According to ML-r2SCAN+rVV10, monoclinic GeSe$_3$ (space group #9) has a mean electron mass of 0.80 m_e.

At the ML-r2SCAN+rVV10 level, Th2TeSe2SO14 (space group P43) shows a mean electron mass of 4.7 m_e.

At the ML-r2SCAN level, KNaUF8 (space group P-1) shows a mean electron mass of 48 m_e.

According to ML-r2SCAN, without spin-orbit coupling, over all directions, rhombohedral LaCN$_2$ (space group #166) has a mean electron mass of 0.91 m_e.

According to ML-r2SCAN+U, triclinic CaTi$_4$MnSnBiO$_{13}$ (space group #1) has a mean electron mass of 4.3 m_e.

According to ML-r2SCAN, triclinic GaTi$_2$SiN$_5$ (space group #2) has a mean electron mass of 0.99 m_e.

At the ML-r2SCAN+rVV10 level, monoclinic CsRb$_3$H$_{14}$C$_{12}$Cl$_6$ (space group #14) shows a mean electron mass of 1.56 m_e.

At the ML-r2SCAN+rVV10 level, trigonal Na$_2$TeCl$_6$ (space group #162) shows a mean electron mass of 1.69 m_e.

At the ML-r2SCAN+rVV10 level, monoclinic FrLa$_2$AgS$_4$ (space group #12) shows a mean electron mass of 0.82 m_e.

According to ML-r2SCAN+U, Fe4OCl11 (space group C2) has a mean electron mass of 19.5 m_e.

According to ML-r2SCAN, TbBi2O4Cl (space group C2/m) has a mean electron mass of 0.35 m_e.

At the ML-r2SCAN level, orthorhombic BaGa$_2$O$_4$ (space group #63) shows a mean electron mass of 0.34 m_e.